zinc sulphide in P3m1, substitutional fluorine impurity at the sulfur site (F_S), Δμ at the growth limit of lowest defect ΔHf
functional: ML-r2SCAN with HSE06 band edges
remark: further charges may be stable
ΔHf (EF = E_VBM + Eg/2): 0.98 eV

Bi3Zn2Ta3O14 in R-3m, tantalum-on-bismuth antisite defect (Ta_Bi), Δμ at the growth limit of lowest defect ΔHf
functional: ML-r2SCAN with HSE06 band edges
remark: further charges may be stable
ΔHf (EF = E_VBM + Eg/2): 0.48 eV

InV3O9 in C2/c, Mo on V's site
functional: an ML model of the study of a defect (r2SCAN, against HSE06's band edges)
remark: further charges may be stable
E_form (mid-gap Fermi level, growth conditions favoring the defect): -0.50 eV

ScInGaGeS6 in P2_1, scandium-on-indium antisite defect (Sc_In), Δμ at the growth limit of lowest defect ΔHf
functional: ML-r2SCAN+rVV10 with HSE06 band edges
remark: further charges may be stable
ΔHf (EF = E_VBM + Eg/2): 0.02 eV

Mg3Al2N4 in C2/c, interstitial H
functional: an ML model of the study of a defect (r2SCAN, against HSE06's band edges)
remark: further charges may be stable
E_form (mid-gap Fermi level, growth conditions favoring the defect): 1.10 eV

Li2PdO2 in Immm, hydrogen interstitial (H_i), Δμ at the growth limit of lowest defect ΔHf
functional: ML-r2SCAN with HSE06 band edges
remark: further charges may be stable
ΔHf (EF = E_VBM + Eg/2): 1.92 eV

Mg2CdSe3 in Cc, cadmium-on-selenium antisite defect (Cd_Se), Δμ at the growth limit of lowest defect ΔHf
functional: ML-r2SCAN+rVV10 with HSE06 band edges
remark: further charges may be stable
ΔHf (EF = E_VBM + Eg/2): 2.41 eV

SiP2O7 in P63/m, Cl on O's site, in the growth that favours it most
functional: ML-r2SCAN with HSE06 band edges
remark: further charges may be stable
ΔHf (EF = E_VBM + Eg/2): 2.54 eV

LiCu3HfTe4 in P6_322, hafnium-on-lithium antisite defect (Hf_Li), Δμ at the growth limit of lowest defect ΔHf
functional: ML-r2SCAN with HSE06 band edges
remark: further charges may be stable
ΔHf (EF = E_VBM + Eg/2): 2.44 eV

Ba2SiSe4 in P2_1/m, substitutional chromium impurity at the silicon site (Cr_Si), Δμ at the growth limit of lowest defect ΔHf
functional: ML-r2SCAN+rVV10 with HSE06 band edges
remark: further charges may be stable
ΔHf (EF = E_VBM + Eg/2): 0.33 eV

SbAsSeS2 in Pnma, vacant antimony site (Va_Sb), Δμ at the growth limit of lowest defect ΔHf
functional: ML-r2SCAN with HSE06 band edges
remark: further charges may be stable
ΔHf (EF = E_VBM + Eg/2): 0.52 eV

SrTiO3 in Pm-3m, interstitial B
functional: an ML model of the study of a defect (r2SCAN, against HSE06's band edges)
remark: further charges may be stable
E_form (mid-gap Fermi level, growth conditions favoring the defect): -1.51 eV

Sr2OTe in I-42d, native oxygen interstitial (O_i), Δμ at the growth limit of lowest defect ΔHf
functional: ML-r2SCAN with HSE06 band edges
remark: further charges may be stable
ΔHf (EF = E_VBM + Eg/2): 1.14 eV

calcium selenate in Cmcm, substitutional yttrium impurity at the calcium site (Y_Ca), Δμ at the growth limit of lowest defect ΔHf
functional: ML-r2SCAN with HSE06 band edges
remark: further charges may be stable
ΔHf (EF = E_VBM + Eg/2): 0.48 eV

AgYSe2 in I-42d, interstitial Ag, in the growth that favours it most
functional: ML-r2SCAN with HSE06 band edges
remark: further charges may be stable
ΔHf (EF = E_VBM + Eg/2): 0.60 eV

Ca3BN3 in P4/mmm, Fe on Ca's site, in the growth that favours it most
functional: ML-r2SCAN with HSE06 band edges
remark: further charges may be stable
ΔHf (EF = E_VBM + Eg/2): 1.98 eV

copper tungsten sulfide in P-42m, substitutional cobalt impurity at the copper site (Co_Cu), Δμ at the growth limit of lowest defect ΔHf
functional: ML-r2SCAN+rVV10 with HSE06 band edges
remark: further charges may be stable
ΔHf (EF = E_VBM + Eg/2): 0.83 eV

Sr2SeO5 in I4mm, copper interstitial (Cu_i)
functional: an ML model of the study of a defect (r2SCAN, against HSE06's band edges, with one trapped carrier's self-interaction removed)
remark: further charges may be stable
E_form (mid-gap Fermi level, growth conditions favoring the defect): 1.66 eV

yttrium arsenate in I4_1/amd, substitutional fluorine impurity at the oxygen site (F_O), Δμ at the growth limit of lowest defect ΔHf
functional: ML-r2SCAN with HSE06 band edges
remark: further charges may be stable
ΔHf (EF = E_VBM + Eg/2): 1.27 eV

zirconium orthosilicate in I4_1/amd, lithium interstitial (Li_i), Δμ at the growth limit of lowest defect ΔHf
functional: ML-r2SCAN with HSE06 band edges
remark: further charges may be stable
ΔHf (EF = E_VBM + Eg/2): -0.03 eV

ordered In0.875Al0.125P in F-43m, aluminum-on-indium antisite defect (Al_In), Δμ at the growth limit of lowest defect ΔHf
functional: ML-r2SCAN+rVV10 with HSE06 band edges
remark: further charges may be stable
ΔHf (EF = E_VBM + Eg/2): -0.04 eV

Sr6ZrO8 in Fm-3m, substitutional promethium impurity at the strontium site (Pm_Sr), Δμ at the growth limit of lowest defect ΔHf
functional: ML-r2SCAN with HSE06 band edges
remark: further charges may be stable
ΔHf (EF = E_VBM + Eg/2): -1.46 eV

SrY2S4 in Cmcm, substitutional nitrogen impurity at the sulfur site (N_S), Δμ at the growth limit of lowest defect ΔHf
functional: ML-r2SCAN+rVV10 with HSE06 band edges
remark: further charges may be stable
ΔHf (EF = E_VBM + Eg/2): 1.95 eV

CuPt2S4 in P2/m, substitutional fluorine impurity at the sulfur site (F_S), Δμ at the growth limit of lowest defect ΔHf
functional: ML-r2SCAN with HSE06 band edges
remark: further charges may be stable
ΔHf (EF = E_VBM + Eg/2): 1.00 eV